Estimated by a model fitted to DFT

{"formula": "film of orthorhombic PtSi(101) on cubic HfRu(100)", "xc": "estimated r²SCAN+rVV10", "work of separation [J m⁻²]": 4.41}
{"formula": "film of orthorhombic Na3AgO2(001) on matlockite-type CaHBr(001)", "xc": "estimated r²SCAN+rVV10", "work of separation [J m⁻²]": 0.25}
{"formula": "film of cubic OsSi(110) on trirutile-type Bi2MgO6(110)", "xc": "estimated r²SCAN+rVV10", "work of separation [J m⁻²]": 5.08}
{"formula": "film of trigonal MgCl2(0001) on low-temperature CrI3(0001)", "xc": "estimated r²SCAN+rVV10", "work of separation [J m⁻²]": 0.19}
{"formula": "I41/amd Sn(101) on I4/mmm Ba2PbO4(110)", "xc": "estimated r²SCAN+rVV10", "remark": "this method failed a lab check: work of separation", "work of separation [J m⁻²]": 1.22}
{"formula": "film of hexagonal Dy(0001) on hexagonal MoTe2(0001)", "xc": "estimated r²SCAN+rVV10", "remark": "this method failed a lab check: work of separation", "work of separation [J m⁻²]": 1.66}
{"formula": "K(110)/Sn-terminated SrSnO3(010) interface", "xc": "estimated r²SCAN+rVV10", "remark": "this method failed a lab check: a work of adhesion's change between two substrates", "work of separation [J m⁻²]": 1.56}
{"formula": "Pt(111)/N-terminated Ti3AlN(111) interface", "xc": "estimated r²SCAN+rVV10", "remark": "this method has passed no lab check, and failed one on pairs that react", "work of separation [J m⁻²]": 4.1}
{"formula": "film of α-V3S(100) on cubic Ag2O(100)", "xc": "estimated r²SCAN+rVV10", "remark": "this method failed a lab check: work of separation", "work of separation [J m⁻²]": 4.43}
{"formula": "P6/mmm YB2(10-11) on Fm-3m K2PtCl6(110)", "xc": "estimated r²SCAN+rVV10", "remark": "this method failed a lab check: work of separation", "work of separation [J m⁻²]": 1.77}
{"formula": "Li(110)/CaO(110) interface", "xc": "estimated r²SCAN+rVV10", "remark": "this method failed a lab check: a work of adhesion's change between two substrates", "work of separation [J m⁻²]": 1.47}
{"formula": "film of orthorhombic Sr2Sn(100) on tetragonal Cu2ZnGeSe4(103)", "xc": "estimated r²SCAN+rVV10", "work of separation [J m⁻²]": 1.56}